Machine-learning estimates, not calculations

surrogate r²SCAN+rVV10 gives Pnma SrHfO3(010) on Fm-3m CsH(100) an ideal work of separation of 0.67 J m⁻².
surrogate r²SCAN+rVV10 predicts that Fm3̄m LaH₂(111) with a Fm3̄m Ir(111) overlayer has an ideal work of separation of 3.63 J m⁻².
surrogate r²SCAN+rVV10 gives Pm3̄m TiRu(110) with a Fm3̄m Rh(111) overlayer an ideal work of separation of 5.37 J m⁻².
surrogate r²SCAN+rVV10 gives Pm-3m TbMg(100) on I-42m Cu2ZnGeSe4(001) (remark: this method failed a lab check: work of separation) an ideal work of separation of 2.94 J m⁻².
surrogate r²SCAN+rVV10 gives P63mc GaN(10-10) on P-31m PbSb2O6(11-20) an ideal work of separation of 2.1 J m⁻².
surrogate r²SCAN+rVV10 predicts that Pm3̄n V₃Sb(110) with a C2/m NbAs₂(201̄) overlayer has an ideal work of separation of 4.11 J m⁻².
surrogate r²SCAN+rVV10 predicts that P6/mmm TaB₂(0001) with a Fm3̄m PtIn₂(111) overlayer has an ideal work of separation of 2.78 J m⁻².
surrogate r²SCAN+rVV10 gives P4₂/mnm MgF₂(101) with a P3̄m1 MgCl₂(0001) overlayer an ideal work of separation of 0.18 J m⁻².
surrogate r²SCAN+rVV10 predicts that Pnma CoB(001) with a P4/nmm InBi(001) overlayer has an ideal work of separation of 2.18 J m⁻².
surrogate r²SCAN+rVV10 gives Fm3̄m Cu(111) with a P6₃/mmc Hf(0001) overlayer an ideal work of separation of 4.01 J m⁻².
surrogate r²SCAN+rVV10 gives R3̄c NdAlO₃(011̄2) with a Pm3̄m NbRh₃(100) overlayer (remark: this method failed a lab check: work of separation) an ideal work of separation of 1.98 J m⁻².
surrogate r²SCAN+rVV10 predicts that Fd3̄m PrPt₂(111) with a Cmcm VB(010) overlayer has an ideal work of separation of 3.74 J m⁻².
surrogate r²SCAN+rVV10 predicts that Pa3̄ ZnSe₂(100) with a F4̄3m InP(100) overlayer has an ideal work of separation of 0.69 J m⁻².
surrogate r²SCAN+rVV10 gives I4/mmm Tb₂O₂Te(102) with a F4̄3m GaP(100) overlayer an ideal work of separation of 1.05 J m⁻².
surrogate r²SCAN+rVV10 gives Im3̄m Mo(110) with an I4₁/amd Sn(101) overlayer an ideal work of separation of 3 J m⁻².
surrogate r²SCAN+rVV10 gives R3̄m Bi₂Se₃(0001) with a Fd3̄m LaPt₂(111) overlayer (remark: this method failed a lab check: work of separation) an ideal work of separation of 1.63 J m⁻².
surrogate r²SCAN+rVV10 predicts that P6₃/mmc BaAgSb(0001) with an I4/mmm In(001) overlayer (remark: this method failed a lab check: work of separation) has an ideal work of separation of 1.02 J m⁻².
surrogate r²SCAN+rVV10 gives Cr(110) on a Ni₂B(101) substrate (remark: this method has passed no lab check, and failed one on pairs that react) an ideal work of separation of 4.58 J m⁻².
surrogate r²SCAN+rVV10 predicts that I4/mcm Mo₅Ge₃(110) with an I4/mcm CuAl₂(101) overlayer has an ideal work of separation of 3.29 J m⁻².
surrogate r²SCAN+rVV10 predicts that I4₁/amd Mo₂N(101) with an Im3̄m Mo(110) overlayer has an ideal work of separation of 5.02 J m⁻².
surrogate r²SCAN+rVV10 gives Fm-3m NbN(100) on P63/mmc Ti2InN(0001) an ideal work of separation of 3.71 J m⁻².
surrogate r²SCAN+rVV10 gives Cu₃Au(111) on an YAlO₃(001) substrate (remark: this method failed a lab check: a work of adhesion's change between two substrates) an ideal work of separation of 1.06 J m⁻².
surrogate r²SCAN+rVV10 gives Fm-3m NbN(100) on I4/mcm Ni2B(211) an ideal work of separation of 2.96 J m⁻².
surrogate r²SCAN+rVV10 predicts that F4̄3m CuBr(110) with a Pbca PdSe₂(001) overlayer has an ideal work of separation of 0.26 J m⁻².